Machine-learning estimates, not calculations

ML-predicted hybrid DFT (HSE06) run on HZO (Pc), complex of a Ga dopant on a Zr site and a Si dopant on a Zr site, modeled as an ordered alloy finished: binding energy (positive if they attract) (Ga_Zr(-1) + Si_Zr(+1) → Ga_Zr–Si_Zr(0)) = 0.65 eV
estimated hybrid DFT (HSE06) run on zirconium silicate (I41/amd), complex of a Ca dopant on a Si site and a Ga dopant on a Zr site finished: binding energy (positive if they attract) (Ca_Si(+1) + Ga_Zr(0) → Ca_Si–Ga_Zr(+1)) = 1.66 eV
ML-hybrid DFT (HSE06) run on beta-gallium oxide, complex of a Ge dopant on a Ga site and a Se dopant on an O site finished: binding energy (positive if they attract) (Ge_Ga(+1) + Se_O(+2) → Ge_Ga–Se_O(+3)) = -0.97 eV
ML-hybrid DFT (HSE06) run on diamond cubic silicon (Fd-3m), complex of a substitutional Zr dopant and a Co interstitial defect finished: binding energy (positive if they attract) (Fermi level at the valence band's top) = 0.26 eV
ML-estimated hybrid DFT (HSE06) run on rutile germanium dioxide, complex of a Te dopant on an O site and a Na interstitial defect finished: binding energy (positive if they attract) (Te_O(+4) + Na_i(+1) → Te_O–Na_i(+5)) = -0.82 eV
surrogate hybrid DFT (HSE06) run on monoclinic hafnium oxide, complex of a Nb dopant on a Hf site and a Ti dopant on a Hf site finished: binding energy (positive if they attract) (Fermi level at mid-gap) = 0.08 eV
ML-estimated hybrid DFT (HSE06) run on 2H-molybdenum disulfide, complex of a N dopant on a S site and a Si dopant on a Mo site finished: binding energy (positive if they attract) (N_S(-1) + Si_Mo(-2) → N_S–Si_Mo(-3)) = -0.83 eV
ML-hybrid DFT (HSE06) run on zinc-blende aluminum arsenide (F-43m), complex of a C dopant on an Al site and an I dopant on an As site finished: binding energy (positive if they attract) (C_Al(-1) + I_As(0) → C_Al–I_As(-1)) = 1.63 eV
estimated hybrid DFT (HSE06) run on tetragonal rutile tin dioxide, complex of a Si dopant on a Sn site and a Cl interstitial defect finished: binding energy (positive if they attract) (between neutral defects) = 0.78 eV
estimated hybrid DFT (HSE06) run on germanium-I, complex of a substitutional N dopant and a Na interstitial defect finished: binding energy (positive if they attract) (N_Ge(-1) + Na_i(+1) → N_Ge–Na_i(0)) = 0.91 eV
estimated hybrid DFT (HSE06) run on boron nitride (F-43m), complex of a La dopant on a B site and a S dopant on a N site finished: binding energy (positive if they attract) (La_B(0) + S_N(+1) → La_B–S_N(+1)) = -0.16 eV
ML-estimated hybrid DFT (HSE06) run on zinc-blende SiGe, complex of a Si vacancy and a Li interstitial defect, modeled as an ordered alloy finished: binding energy (positive if they attract) (v_Si(0) + Li_i(+1) → v_Si–Li_i(+1)) = 0.46 eV